# Properties predicted by machine learning for known or invented materials (not calculations)

When AlPd5Ag2 [I4/mmm, tetragonal] is calculated with ML-r2SCAN meta-GGA, the elastic constant (C12) is 125 GPa.

We ran ML-r2SCAN+rVV10 shifted to the HSE06 gap on Li2Np3AgBr18 [P4/n] and found that its onset of direct absorption at 10 per μm is 1.5 eV.